Learned estimates of DFT results for materials that may not exist (not simulated directly)

1. Mn3GaC contact on 3C-SiC(001): ML-r²SCAN with HSE06 band edges (remark: this method failed a lab check) n-type SBH 0.4 eV
2. IrSn2 contact on CdTe(001): ML-r²SCAN with HSE06 band edges (remark: this method failed a lab check) n-type SBH 0.4 eV
3. TiCu2Al contact on Ga2AsSb(001): ML-r²SCAN with HSE06 band edges (remark: this method failed a lab check) n-type SBH 0.0 eV
4. ErH2 contact on ZnSe(001): ML-r²SCAN with HSE06 band edges (remark: this method failed a lab check; 4f levels left out) n-type SBH 0.4 eV
5. ScNi2Ga contact on AlN(000-1): ML-r²SCAN with HSE06 band edges (remark: this method failed a lab check) n-type SBH 1.6 eV
6. LaRh2 contact on Ge(110): ML-r²SCAN with HSE06 band edges (remark: this method failed a lab check) n-type SBH 0.6 eV
7. Rh3Te2 contact on H-terminated diamond(001): ML-r²SCAN with HSE06 band edges (remark: this method failed a lab check) n-type SBH 4.9 eV
8. Ti2N contact on SiGe(001): ML-r²SCAN with HSE06 band edges (remark: this method failed a lab check) n-type SBH 0.6 eV